# Properties predicted by machine learning for real and hypothetical materials (not simulated directly)

When largely disordered Zn<sub>3</sub>W deposited on amorphous ZrO<sub>2</sub>, interfacial oxygen 7 nm⁻² is calculated with ML-r2SCAN (remark: a learned potential made the glass), the unrelaxed work of separation is 2.83 J/m².
When melt-quenched amorphous Al<sub>0.59</sub>Hf<sub>0.22</sub>Nb<sub>0.19</sub>O<sub>x</sub> is calculated with ML-r2SCAN (remark: a learned potential made the glass), the static dielectric constant is 13.7.
We ran ML-r2SCAN on the Y-Zn-Cu-Sn compound YZn<sub>5</sub>Cu<sub>3</sub>Sn<sub>2</sub> (space group I4mm, tetragonal) and found that its predicted band gap is 0.00 eV.
We ran ML-DD-RSH-CAM on Mn on In's site in In3AlAs4 (space group P-43m) (remark: further charges may be stable) and found that its transition level above valence band (+1/0) is 0.01 eV.